Source of all values: a machine-learned model estimating the named method's output, not calculations or measurements. Some random noise has been added.

Using estimated hybrid DFT (HSE06), we find that the binding energy (positive if they attract) (between neutral defects) for N on Te's site next to P on Te's site in zinc-blende CdTe (F-43m) is -0.1 eV.
According to estimated r2SCAN+rVV10, the work of separation (relaxed, with the impurity staying on whichever surface gives the lower energy) for the interface between In (101) and NbB (010) containing 2.6 atoms/nm² of oxygen (remark: this method has passed no lab check, and failed one on pairs that react) equals 2.5 J m⁻².
The estimated hybrid DFT (HSE06) prediction for the binding energy Eb for neutral defects (positive if bound) of N on O's site next to interstitial H in cubic Sc2O3 (Ia-3) is about 4.16 eV.
Q: What is the estimated DFT (r2SCAN) energy of segregation (dopant at the optimal interface site minus dopant in the semiconductor) for chromium at an interstitial site at the junction of Ti<sub>0.6</sub>Zn<sub>0.4</sub>O<sub>1.6</sub> and SiGe (001) (remark: an idealized interface; a learned potential made the glass)? A: -0.85 eV.
